Approximate values from a learned model:

- C10H10Cl2N2 in P-1: ML-HSE06 birefringence magnitude 0.328